Estimates for ideal, clean interfaces

Q: What does estimated r²SCAN+rVV10 give for hexagonal Ni3N (0001)/tetragonal NbP (103)?
A: The ideal work of separation (W_sep) is 4.09 J/m².

Q: What does estimated r²SCAN+rVV10 give for cubic Cu3Au (100)/trigonal MgO2H2 (0001) (remark: this method failed a lab check: work of separation)?
A: The ideal work of separation (W_sep) is 0.45 J/m².